| Crystal | Functional | Remark | Electron barrier [eV] |
|---|---|---|---|
| amorphous Sc2O3 on InGaAs2 | ML-r²SCAN with hybrid band edges | a learned potential made the glass; this method failed a lab check | 2.72 |
| amorphous P0.8Al0.2O2.3 on GaAs | ML-r²SCAN with hybrid band edges | a learned potential made the glass; this method failed a lab check | 4.09 |
| Si with a Si0.7Sc0.3O1.13N0.48 overlayer | ML-r²SCAN with hybrid band edges | a learned potential made the glass; this method failed a lab check | 1.97 |
| 4H-SiC with a Hf0.9Al0.1O1.19N0.51 overlayer | ML-r²SCAN with hybrid band edges | a learned potential made the glass; this method failed a lab check | 0.23 |
| InAlAs2 with a Hf0.9Sr0.1O1.16N0.5 overlayer | ML-r²SCAN with hybrid band edges | a learned potential made the glass; this method failed a lab check | 1.39 |
| ML MoS2 with an Al0.8Mg0.2O1.8 overlayer | ML-r²SCAN with hybrid band edges | a learned potential made the glass; this method failed a lab check | 2.40 |
| GaN with a Nb2Zr2O9 overlayer | ML-r²SCAN with hybrid band edges | a learned potential made the glass; this method failed a lab check | 0.92 |
| Ge with a Be0.6Zr0.4O1.4 overlayer | ML-r²SCAN with hybrid band edges | a learned potential made the glass; this method failed a lab check | 2.80 |
| GaN with a Po0.7Hf0.3O1.71N0.19 overlayer | ML-r²SCAN with hybrid band edges | a learned potential made the glass; this method failed a lab check | 0.59 |
| 4H-SiC with a Si0.7Zr0.3O2 overlayer | ML-r²SCAN with hybrid band edges | a learned potential made the glass; this method failed a lab check | 2.04 |
| GaN with a Ta0.8In0.2O1.97N0.22 overlayer | ML-r²SCAN with hybrid band edges | a learned potential made the glass; this method failed a lab check | 0.86 |
| AlGaAs2 with an Al0.7Ga0.3O1.5 overlayer | ML-r²SCAN with hybrid band edges | a learned potential made the glass; this method failed a lab check | 0.47 |